Provenance: each value below was estimated by a machine-learned model emulating the named method, and none was calculated or measured. Some random noise has been added.

What does estimated HSE06 give for the pair binding energy of a complex of one Mo atom in place of a host In atom and the V_O defect at nearest-neighbour separation in bixbyite In2O3 (remark: all defects neutral)? -0.67 eV.
Evaluating the neutral-pair binding energy for a complex of Mg substituting for Si and the P-on-Si substitution at nearest-neighbour separation in Si (Fd-3m) with estimated HSE06 gives 1.9 eV.
Note on one B atom in an interstitial position where TaRu (relaxed from COD 1523017) meets SiGe(001) (remark: an idealized interface): segregation energy per atom (most stable interface position minus a position inside the semiconductor) with estimated r2SCAN is -3.9 eV.
Modelling Cu(111) in contact with In2O3(0001) (corundum structure) across an interface containing 2.5 C atoms per square nanometre (remark: this method failed a lab check: a work of adhesion's change between two substrates) with estimated r2SCAN+rVV10, one finds that the separation energy per unit area (after relaxation, impurity kept on the side that minimizes the energy) is 1.6 J/m2.
With exchange and correlation described by estimated r2SCAN, the minimum segregation energy (interface minus semiconductor interior, at the most favourable site) for the N-on-Si substitution at the Ir2Si/Si(110) interface (remark: an idealized interface) is -1.2 eV.
The estimated r2SCAN+rVV10 data give the relaxed separation work for Cu(001) in contact with CaF2(111) (fluorite structure) across an interface containing an amount of O equivalent to 0.83 ML (remark: this method failed a lab check: a work of adhesion's change between two substrates) as 0.4 J/m2.
This section concerns an interface between Nb3Rh and Si(001) containing one Al atom in place of a host Si atom (remark: an idealized interface), whose solute segregation energy (energy with the dopant at its preferred interface site less that with it in the semiconductor) in estimated r2SCAN is about -1.41 eV.
System: the Ni3Ge (Cu3Au type)/SiGe(001) heterointerface hosting an interstitial Zn atom (remark: an idealized interface); functional: estimated r2SCAN; best-site segregation energy: about -2.1 eV.
For reference, the estimated r2SCAN best-site segregation energy for the Li_i defect placed at the Ru-on-Ge(110) interface (remark: an idealized interface) is -1.0 eV.
Estimated HSE06 neutral-state binding energy for Ge containing the Te_Ge substitutional defect and an interstitial Li atom as nearest neighbours: about 0.3 eV.
